Estimates for ideal, clean interfaces

{"formula": "P63/mmc Zn(0001) on F-43m BeS(110)", "xc": "ML-estimated r2SCAN+rVV10", "remark": "this method failed a lab check: work of separation", "work of separation [J/m²]": 0.33}
{"formula": "fcc Pb (100) grown on tetragonal CuAl₂ (110)", "xc": "ML-estimated r2SCAN+rVV10", "work of separation [J/m²]": 1.31}
{"formula": "Ta(110) on CaWO4(112) (scheelite structure)", "xc": "ML-estimated r2SCAN+rVV10", "remark": "this method failed a lab check: a work of adhesion's change between two substrates", "work of separation [J/m²]": 1.8}
{"formula": "Fm-3m YSe(100) on Fd-3m CoCr2O4(100)", "xc": "ML-estimated r2SCAN+rVV10", "remark": "this method failed a lab check: work of separation", "work of separation [J/m²]": 3.09}
{"formula": "hexagonal Hf (101̄0) grown on monoclinic BiVO₄ (111̄)", "xc": "ML-estimated r2SCAN+rVV10", "remark": "this method failed a lab check: work of separation", "work of separation [J/m²]": 3.28}
{"formula": "I4/mcm Ta5Si3(101) on P21212 Pd7Se4(100)", "xc": "ML-estimated r2SCAN+rVV10", "work of separation [J/m²]": 4.08}
{"formula": "Pm-3m ScRh3(100) on Im-3m Ta(110)", "xc": "ML-estimated r2SCAN+rVV10", "work of separation [J/m²]": 6.34}
{"formula": "cubic TiN (100) grown on rutile IrO₂ (110)", "xc": "ML-estimated r2SCAN+rVV10", "work of separation [J/m²]": 2.73}
{"formula": "Os(0001) on TiO2(101) (rutile structure)", "xc": "ML-estimated r2SCAN+rVV10", "remark": "this method failed a lab check: a work of adhesion's change between two substrates", "work of separation [J/m²]": 1.63}
{"formula": "Ir(001) on Mo2N(100) (anti-anatase structure)", "xc": "ML-estimated r2SCAN+rVV10", "remark": "this method has passed no lab check, and failed one on pairs that react", "work of separation [J/m²]": 4.75}
{"formula": "cubic CoGa (110) grown on anti-ThCr2Si2-type Gd₂BiO₂ (001)", "xc": "ML-estimated r2SCAN+rVV10", "work of separation [J/m²]": 2.43}
{"formula": "trigonal TiTe₂ (0001) grown on hexagonal ZrNi₃ (101̄1)", "xc": "ML-estimated r2SCAN+rVV10", "work of separation [J/m²]": 1.86}
{"formula": "Fm-3m Al(111) on P63/mmc GaSe(0001)", "xc": "ML-estimated r2SCAN+rVV10", "remark": "this method failed a lab check: work of separation", "work of separation [J/m²]": 0.29}
{"formula": "fcc Au (111) grown on rock-salt TbN (100)", "xc": "ML-estimated r2SCAN+rVV10", "remark": "this method failed a lab check: work of separation", "work of separation [J/m²]": 1.61}
{"formula": "monoclinic CuAl (001) grown on NaCl-type ThGe (100)", "xc": "ML-estimated r2SCAN+rVV10", "work of separation [J/m²]": 2.13}
{"formula": "rhombohedral MoB₂ (011̄2) grown on orthorhombic Rb₂PtS₂ (011)", "xc": "ML-estimated r2SCAN+rVV10", "remark": "this method failed a lab check: work of separation", "work of separation [J/m²]": 1.01}
{"formula": "P-3c1 Mg4Nb2O9(0001) on Fm-3m K2O(111)", "xc": "ML-estimated r2SCAN+rVV10", "work of separation [J/m²]": 0.76}
{"formula": "tetragonal Zr₃Te (100) grown on hexagonal K₃As (101̄1)", "xc": "ML-estimated r2SCAN+rVV10", "remark": "this method failed a lab check: work of separation", "work of separation [J/m²]": 1.18}
{"formula": "P63/mmc InGaO3(10-12) on I-42d MgGeAs2(110)", "xc": "ML-estimated r2SCAN+rVV10", "work of separation [J/m²]": 1.37}
{"formula": "orthorhombic CoB (210) grown on B2 TbMg (100)", "xc": "ML-estimated r2SCAN+rVV10", "work of separation [J/m²]": 3.58}
{"formula": "cubic Ar (100) grown on tetragonal LiOH (001)", "xc": "ML-estimated r2SCAN+rVV10", "work of separation [J/m²]": 0.1}
{"formula": "CuPd (110) on CrB-type TaB (101)", "xc": "ML-estimated r2SCAN+rVV10", "remark": "this method has passed no lab check, and failed one on pairs that react", "work of separation [J/m²]": 3.83}
{"formula": "rhombohedral Ti₈C₅ (011̄2) grown on cubic CaTe (100)", "xc": "ML-estimated r2SCAN+rVV10", "remark": "this method failed a lab check: work of separation", "work of separation [J/m²]": 1.01}
{"formula": "P-3c1 Mg4Nb2O9(0001) on P63/mmc WSe2(0001)", "xc": "ML-estimated r2SCAN+rVV10", "work of separation [J/m²]": 0.47}